| formula | method | remark | dens. [g/cm3] |
|---|---|---|---|
| non-crystalline (GeO2)0.561(Nb2O5)0.245(Lu2O3)0.194 | ML-r2SCAN+rVV10 | a learned potential made the glass | 5.47 |
| amorphous Sb53Pb16S31 | ML-r2SCAN+rVV10 | a learned potential made the glass | 5.72 |
| non-crystalline Hf0.53Si0.24Al0.23O1.302N0.389 | ML-r2SCAN+rVV10 | a learned potential made the glass | 6.83 |
| non-crystalline Ni74P12N14 | ML-r2SCAN | a learned potential made the glass | 7.78 |
| non-crystalline (SiO2)0.697(Al2O3)0.124(TiO2)0.18 | ML-r2SCAN+rVV10 | a learned potential made the glass | 2.52 |
| non-crystalline Ag22Sn3Se75 | ML-r2SCAN+rVV10 | a learned potential made the glass | 5.60 |
| non-crystalline (TeO2)0.734(Bi2O3)0.152(Al2O3)0.114 | ML-r2SCAN+rVV10 | a learned potential made the glass | 5.98 |
| non-crystalline As36Sb37Se27 | ML-r2SCAN+rVV10 | a learned potential made the glass | 5.39 |